# Output of a DFT surrogate for real and hypothetical materials (not simulated directly)

With ML-DFT-r2SCAN, we obtain for the (10-12) surface of Ti3Ga10 (space group P63/mmc) a work function of 4.3 eV.